# A fitted model's guesses (not simulated directly)

ML-r²SCAN+U+rVV10 gives CoCaF₄ (I4₁/a, #88) an effective mass of a hole (m*h) of 27.8 m_0.
ML-r2SCAN predicts that AlY on amorphous Al2O3 (remark: a learned potential made the glass) has a work of separation with slabs frozen at the interface geometry of 2.65 J m⁻².
ML-r²SCAN+rVV10 gives the (230) surface of InB3As4 (Pmn21) a surface energy of 0.85 J m⁻².
ML-DD-RSH-CAM gives the point defect Sr_Ag in Ag₃K₃As₂ (R-3m, #166) (remark: further charges may be stable) a (+1/0) defect level above the top of the valence band of 1.66 eV.
an ML model of a learned potential gives amorphous Ge32Ga8S60 a mass density (ρ) of 3.14 g cm⁻³.
ML-vdW-DF3-opt2 gives a (10-11)-oriented surface of GaYSi₂C₁₉ (P3, #143) a surface energy of 1.86 J m⁻².
ML-r²SCAN+rVV10 gives a (010)-oriented surface of Sc₂AuAgO₄ (Pbcm, #57) an ionization potential (IP) of 5.38 eV.
ML-r²SCAN+U gives GaFe₂YPb₂O₇ (Cc, #9) an effective mass of a hole (m*h) of 10.6 m_0.